At the ML-HSE level, a titanium atom occupying a gallium lattice site (Ti_{Ga}) in gallium aluminum oxide Ga3AlO6 (space group P-1) (remark: further charges may be stable) shows a (0/+) charge transition level above the VBM of 3.7 eV.
According to ML-HSE, an aluminum atom occupying a magnesium lattice site (Al_{Mg}) in MgSb2O4 (space group P4_2/mbc) (remark: further charges may be stable) has a (0/+) charge transition level above the VBM of 3.3 eV.
According to ML-DD-RSH-CAM, interstitial hydrogen (H_{i}) in hafnium zirconium sulfide HfZrS4 (space group Cmm2) (remark: further charges may be stable) has a (0/+) charge transition level above the VBM of 1.8 eV.
According to ML-r2SCAN with HSE06 band edges, an aluminum atom occupying a magnesium lattice site (Al_{Mg}) in Mg2GeSiP4 (space group I-4) (remark: further charges may be stable) has a (0/+) charge transition level above the VBM of 2.1 eV.